The following values are all machine-learning estimates of the named functional's results, rather than calculations or measurements. Some random noise has been added.

We report the ML-HSE06 total binding energy (fully separated minus clustered, neutral charge states throughout) for a complex of one vacancy and one C and two Te on adjoining lattice sites in diamond cubic Si (#227) as 6.40 eV.
The ML-HSE06 result for the binding energy (positive if they attract) (between neutral defects) of a vacancy of Zn next to interstitial Li in ZnTe (F-43m) is 3.1 eV.
Turning to an iron–zirconium defect pair (Fe_Ge–Zr_Si) in zincblende SiGe (chemically ordered alloy), the ML-HSE06 binding energy (positive if they attract) (between neutral defects) amounts to 1.7 eV.
Checked the ML-r2SCAN relaxed film-substrate work of separation for the titanium nitride (001)/Ti-ended 211 MAX-structured Ti$_2$AlC(0001) interface after the addition of 10.3 atoms of S per square nanometre (remark: not checked against measurements) and got 1.03 J m-2.
In ML-HSE06, the binding energy (positive if they attract) (between neutral defects) associated with the antimony–magnesium complex (Sb(S)–Mg(Zn)) in zinc-blende ZnS (F-43m) is 0.3 eV.
Our ML-HSE06 estimate of the association energy (> 0 is attractive) for neutral defects for the (In_Ge + Re_Ge) complex in zinc-blende SiGe (F-43m, modeled as an ordered alloy) is about 0.43 eV.
Note on tin(100) in contact with rock salt-structured niobium nitride (001) across an interface containing H at an areal density of 13.4 nm^-2 (remark: this method has passed no lab check, and failed one on pairs that react): relaxed interfacial work of separation with ML-r2SCAN+rVV10 is 0.4 J m-2.
The ML-HSE06 result for the binding energy (positive if they attract) (between neutral defects) of Hf on Ge's site next to In on Ge's site in zinc-blende SiGe (F-43m, an ordered alloy) is 0.7 eV.
ML-HSE06 puts the complex binding energy (neutral defects, positive if bound) for Ba on Ga's site next to Ca on Ga's site in CuAu-I ordered InGaAs2 (P-4m2, an ordered alloy) at 0.1 eV.
Next is a layer of iridium(111) on a substrate of rock salt-structured vanadium nitride (001) with an amount of C equivalent to 1/4 ML sandwiched between them (remark: this method has passed no lab check, and failed one on pairs that react), where ML-r2SCAN+rVV10 puts the relaxed adhesion energy (work per area to split the interface, minimized over which surface keeps the impurity) at 2.0 J m-2.
The ML-HSE06 value of the binding energy (positive if they attract) (between neutral defects) for a Pd–Ta defect pair (Pd_i–Ta_Zn) in zinc-blende TeZn is 1.41 eV.
What does ML-HSE06 give for the interstitial-to-cluster binding energy of one Co atom in an interstitial position held at a vacancy with one Mg on neighbouring lattice sites in diamond cubic silicon (No. 227) (remark: all defects neutral)? 2.4 eV.
